# Properties predicted by machine learning for materials that may not exist (not simulated directly)

Within ML-r2SCAN with HSE06's shift, amorphous Hf83Pb17 oxide (remark: a learned potential made the glass; this method failed a lab check) is found to have a RI at 633 nm of 2.14.
amorphous Zn75Ge22Zr3 oxynitride with 50% N was studied in ML-r2SCAN with HSE06's shift (remark: a learned potential made the glass; this method failed a lab check), where its RI at 633 nm equals 2.27.
Within ML-r2SCAN with HSE06's shift, amorphous 77In2O3-23Nb2O5 (mol%) (remark: a learned potential made the glass; this method failed a lab check) is found to have a RI at 633 nm of 2.14.
Within ML-r2SCAN with HSE06's shift, amorphous In67Hf29Sn4 oxide (remark: a learned potential made the glass; this method failed a lab check) is found to have a RI at 633 nm of 2.08.
Within ML-r2SCAN with HSE06's shift, a-Nb0.8Ca0.2O1.573N0.418 (remark: a learned potential made the glass; this method failed a lab check) is found to have a RI at 633 nm of 2.30.
Within ML-r2SCAN with HSE06's shift, amorphous 46.3Sc2O3-38.9K2O-14.8SiO2 (mol%) (remark: a learned potential made the glass; this method failed a lab check) is found to have a RI at 633 nm of 1.81.
Within ML-r2SCAN with HSE06's shift, amorphous 71SnO2·17.4Ga2O3·11.6In2O3 (remark: a learned potential made the glass; this method failed a lab check) is found to have a RI at 633 nm of 2.05.
Within ML-r2SCAN with HSE06's shift, amorphous Hf48Y38Nb14 oxynitride with 31% N (remark: a learned potential made the glass; this method failed a lab check) is found to have a RI at 633 nm of 2.31.
amorphous Si54B23La23 oxynitride with 20% N was studied in ML-r2SCAN with HSE06's shift (remark: a learned potential made the glass; this method failed a lab check), where its RI at 633 nm equals 1.75.
amorphous Al61Si24B15 oxide was studied in ML-r2SCAN with HSE06's shift (remark: a learned potential made the glass; this method failed a lab check), where its RI at 633 nm equals 1.59.
Within ML-r2SCAN with HSE06's shift, amorphous Al60Y22Si18 oxide (remark: a learned potential made the glass; this method failed a lab check) is found to have a RI at 633 nm of 1.71.
Within ML-r2SCAN with HSE06's shift, amorphous 63.9In2O3-26.2HfO2-9.8ZnO (mol%) (remark: a learned potential made the glass; this method failed a lab check) is found to have a RI at 633 nm of 2.11.
amorphous 50Ta2O5-28Al2O3-22Y2O3 (mol%) was studied in ML-r2SCAN with HSE06's shift (remark: a learned potential made the glass; this method failed a lab check), where its RI at 633 nm equals 1.98.
Within ML-r2SCAN with HSE06's shift, amorphous 78.8TiO2-16.4La2O3-4.8Ta2O5 (mol%) (remark: a learned potential made the glass; this method failed a lab check) is found to have a RI at 633 nm of 2.26.
Within ML-r2SCAN with HSE06's shift, amorphous 37Bi2O3-63ZrO2 (mol%) (remark: a learned potential made the glass; this method failed a lab check) is found to have a RI at 633 nm of 2.30.
amorphous Zr69La18Si13 oxynitride with 23% N was studied in ML-r2SCAN with HSE06's shift (remark: a learned potential made the glass; this method failed a lab check), where its RI at 633 nm equals 2.25.
Within ML-r2SCAN with HSE06's shift, amorphous 84.4ZnO-9.2Al2O3-6.4P2O5 (mol%) (remark: a learned potential made the glass; this method failed a lab check) is found to have a RI at 633 nm of 1.85.
Within ML-r2SCAN with HSE06's shift, amorphous Sn49As36Mg15 oxide (remark: a learned potential made the glass; this method failed a lab check) is found to have a RI at 633 nm of 1.92.
amorphous 42.1B2O3-33.3Al2O3-24.6ZrO2 (mol%) was studied in ML-r2SCAN with HSE06's shift (remark: a learned potential made the glass; this method failed a lab check), where its RI at 633 nm equals 1.68.
amorphous 38.9B2O3-61.1TiO2 (mol%) was studied in ML-r2SCAN with HSE06's shift (remark: a learned potential made the glass; this method failed a lab check), where its RI at 633 nm equals 1.93.
amorphous 33.3In2O3-34.7ZrO2-32TiO2 (mol%) was studied in ML-r2SCAN with HSE06's shift (remark: a learned potential made the glass; this method failed a lab check), where its RI at 633 nm equals 2.16.
amorphous 77In2O3·12.4SnO2·10.6ZnO was studied in ML-r2SCAN with HSE06's shift (remark: a learned potential made the glass; this method failed a lab check), where its RI at 633 nm equals 2.16.
amorphous 85.6HfO2-11.3MgO-3.1La2O3 (mol%) was studied in ML-r2SCAN with HSE06's shift (remark: a learned potential made the glass; this method failed a lab check), where its RI at 633 nm equals 2.06.
Within ML-r2SCAN with HSE06's shift, amorphous 81.3SnO2-9.9In2O3-8.8SiO2 (mol%) (remark: a learned potential made the glass; this method failed a lab check) is found to have a RI at 633 nm of 2.04.
Within ML-r2SCAN with HSE06's shift, amorphous Zr62Al38 oxide (remark: a learned potential made the glass; this method failed a lab check) is found to have a RI at 633 nm of 2.04.
amorphous 34.2Al2O3-65.8SiO2 (mol%) was studied in ML-r2SCAN with HSE06's shift (remark: a learned potential made the glass; this method failed a lab check), where its RI at 633 nm equals 1.56.
Within ML-r2SCAN with HSE06's shift, glassy SiGeO$_x$N$_y$ (Si:Ge = 81:19, O:N = 92:8) (remark: a learned potential made the glass; this method failed a lab check) is found to have a RI at 633 nm of 1.54.
Within ML-r2SCAN with HSE06's shift, a-Al0.79Si0.21O1.07N0.357 (remark: a learned potential made the glass; this method failed a lab check) is found to have a RI at 633 nm of 1.76.
amorphous 70.8SiO2-16.9SrO-6.2Li2O-6.2Al2O3 (mol%) was studied in ML-r2SCAN with HSE06's shift (remark: a learned potential made the glass; this method failed a lab check), where its RI at 633 nm equals 1.54.
Within ML-r2SCAN with HSE06's shift, amorphous Zr60P40 oxynitride with 48% N (remark: a learned potential made the glass; this method failed a lab check) is found to have a RI at 633 nm of 2.29.
Within ML-r2SCAN with HSE06's shift, amorphous 71.8ZrO2-16.7B2O3-11.5Lu2O3 (mol%) (remark: a learned potential made the glass; this method failed a lab check) is found to have a RI at 633 nm of 2.02.
Within ML-r2SCAN with HSE06's shift, amorphous 75.1BaO-19TiO2-5.8Al2O3 (mol%) (remark: a learned potential made the glass; this method failed a lab check) is found to have a RI at 633 nm of 1.92.